cubic HgSc₂Se₂S₂ [Fd-3m] is characterized by a room-temperature ML-estimated lattice constant a of 12.00 Angstrom.
cubic Pd₀.₁₁Rh₀.₈₉ (Fm-3m): ML-estimated cell parameter a = 5.957 ångströms